Learned estimates of DFT results for real and hypothetical materials (not simulated directly):

[ML-DFT-HSE06] SrAs2O6(102) surface [P2_1/c], from the bulk band edges: ionization potential = 8.70 eV
[ML-r2SCAN with HSE06's shift] a-Ga0.46Te0.31S0.23 (remark: a learned potential made the glass; this method failed a lab check): estimated Tauc gap energy E_T = 1.29 eV
[ML-r2SCAN+rVV10] Fr4LiY2CuBr12 [P3m1]: estimated band gap E_g = 2.71 eV
[ML-DFT-r2SCAN] CaRuSe3(310) surface [Pm-3m]: γ_surf = 0.34 J/m^2
[ML-DFT-r2SCAN] Cs2CaTa2O7 [P-1]: hole effective mass m_h* = 5.0 m₀
[ML-DFT-r2SCAN] Sc5Fe2Cu2Ni4Ir [Amm2]: plasma frequency ω_p = 2.50 eV
[ML-r2SCAN+rVV10 with HSE06 band edges] Ir(001) on SiC(10−10) (4H structure): E_c − E_F at the interface = 1.91 eV
[ML-DFT-r2SCAN] HfZn2/Ge(111): interface energy per unit area = 0.43 J/m^2
[ML-r2SCAN+rVV10 with HSE06 band edges] GeS(001)/Cr2O3(01-12) stack: VBO (GeS − Cr2O3) = 1.77 eV
[ML-DFT-HSE06] Sc2ZnO4(001) surface [C2/m], from the bulk band edges: ionization potential = 7.36 eV
[ML-r2SCAN+rVV10 with HSE06 band edges] YF3(111) contacted by Pt(111) (remark: this method failed a lab check): E_c − E_F at the interface = 4.95 eV
[ML-r2SCAN+rVV10] Li(110) on WSi2(110) (molybdenum disilicide structure) (remark: this method failed a lab check): interfacial work of separation = 2.17 J/m^2
[ML-DFT-r2SCAN] Zr3CoZn(100) surface [Cmmm]: work function = 3.71 eV
[ML-DFT-r2SCAN] MgZn3Te4(110) surface [I-42m]: ionization potential = 5.63 eV
[ML-r2SCAN with HSE06's shift] amorphous Sb27Ge10In12As51 (remark: a learned potential made the glass; this method failed a lab check): estimated Tauc gap energy E_T = 0.44 eV
[ML-r2SCAN+rVV10] Cs7Th2V7Te24Se [P-1]: hole effective mass m_h* = 2.17 m₀
[ML-r2SCAN on a learned potential's paths] Mo3SClF23 [I4mm], diffusion of interstitial F, ion charge: 2, path: the easiest: migration barrier E_m = 0.50 eV
[ML-DFT-r2SCAN] Ba3Y2MgPt6 [C2/c]: plasma frequency ω_p = 2.74 eV
[ML-HSE06+SOC] Cd0.25Mg0.75S–In0.875Ga0.125P heterointerface, (110) orientation, at the in-plane lattice constant of Ge (remark: this method failed a lab check): VBO (Cd0.25Mg0.75S − In0.875Ga0.125P) = -1.89 eV
[ML-r2SCAN+rVV10 with HSE06 band edges] Fddd Ag2SeO4(011) on Pnnm CaCl2(010): VBO (Ag2SeO4 − CaCl2) = 0.77 eV
[ML-DFT-r2SCAN] SrZrGe2O7(001) surface [P2_1/c]: γ_surf = 1.11 J/m^2
[ML-r2SCAN+rVV10] amorphous Zn46Sn28In18Ga8 oxide (remark: a learned potential made the glass): mass density ρ_m = 6.22 g cm⁻³
[an ML model of a learned potential] a-SiAlOxNy (Si:Al = 86:14, O:N = 60:40): ρ_mass = 2.67 g cm⁻³
[ML-r2SCAN+rVV10 with HSE06 band edges] HgCdTe2(100) [zincblende (110)]/InAs(110) stack: VBO (HgCdTe2 − InAs) = -0.04 eV